- lithium(110)/lanthanum scandate (001) interface: ML-r²SCAN+rVV10 with HSE06 band edges n-type Schottky barrier height 1.29 eV
- K(110) on Al-ended LiAlO2(101) (γ-LiAlO2 structure): ML-r²SCAN+rVV10 with HSE06 band edges n-type Schottky barrier height 1.76 eV
- CuZn(110)/Sr-terminated strontium hafnate (101) interface: ML-r²SCAN+rVV10 with HSE06 band edges n-type Schottky barrier height 2.57 eV
- lead(001)/lanthanum aluminate (10−10) interface: ML-r²SCAN+rVV10 with HSE06 band edges n-type Schottky barrier height 1.63 eV
- iridium(001)/potassium chloride (001) interface: ML-r²SCAN+rVV10 with HSE06 band edges n-type Schottky barrier height 3.19 eV
- Zn(0001) on LaOCl(001) (matlockite structure): ML-r²SCAN+rVV10 with HSE06 band edges n-type Schottky barrier height 1.71 eV
- Bi(0001) on BAs(110) (zinc blende structure): ML-r²SCAN+rVV10 with HSE06 band edges n-type Schottky barrier height 1.30 eV
- niobium(110)/yttrium orthoaluminate (100) interface: ML-r²SCAN+rVV10 with HSE06 band edges n-type Schottky barrier height 2.66 eV
- Sn(100) on La2SiO5(100) (X1 oxyorthosilicate structure): ML-r²SCAN+rVV10 with HSE06 band edges n-type Schottky barrier height 2.58 eV
- thallium(0001)/zinc gallate (001) interface: ML-r²SCAN+rVV10 with HSE06 band edges n-type Schottky barrier height 0.70 eV
- nickel(111)/tantalum pentoxide (100) interface: ML-r²SCAN+rVV10 with HSE06 band edges n-type Schottky barrier height 0.95 eV
- platinum(111)/yttrium orthoaluminate (010) interface: ML-r²SCAN+rVV10 with HSE06 band edges n-type Schottky barrier height 4.62 eV
- Al3Sc(111) on Ti-ended CaTiO3(010) (orthorhombic perovskite structure): ML-r²SCAN+rVV10 with HSE06 band edges n-type Schottky barrier height 0.20 eV
- Pt<sub>3</sub>Sn(111)/quartz-structured germanium dioxide (0001) interface: ML-r²SCAN+rVV10 with HSE06 band edges n-type Schottky barrier height 0.75 eV
- Pt<sub>3</sub>Sn(111)/yttrium fluoride (111) interface: ML-r²SCAN+rVV10 with HSE06 band edges n-type Schottky barrier height 4.79 eV
- CuPd(110)/Mg-terminated potassium magnesium fluoride (001) interface: ML-r²SCAN+rVV10 with HSE06 band edges n-type Schottky barrier height 4.93 eV
- gold(111)/magnesium fluoride (101) interface: ML-r²SCAN+rVV10 with HSE06 band edges n-type Schottky barrier height 3.98 eV
- gallium(010)/Hf-terminated strontium hafnate (010) interface: ML-r²SCAN+rVV10 with HSE06 band edges n-type Schottky barrier height 2.36 eV
- Sb(0001) on BaO-ended BaSnO3(001) (cubic perovskite structure): ML-r²SCAN+rVV10 with HSE06 band edges n-type Schottky barrier height 0.62 eV
- titanium nitride (001)/Pb-terminated lead titanate (100) interface: ML-r²SCAN+rVV10 with HSE06 band edges n-type Schottky barrier height 0.48 eV
- gold(111)/barium fluoride (111) interface: ML-r²SCAN+rVV10 with HSE06 band edges n-type Schottky barrier height 4.52 eV
- cobalt aluminide (110)/lithium metasilicate (100) interface: ML-r²SCAN+rVV10 with HSE06 band edges n-type Schottky barrier height 3.39 eV
- iron(110)/calcium oxide (110) interface: ML-r²SCAN+rVV10 with HSE06 band edges n-type Schottky barrier height 1.79 eV
- aluminum(001)/calcium titanate (001) interface: ML-r²SCAN+rVV10 with HSE06 band edges n-type Schottky barrier height 0.00 eV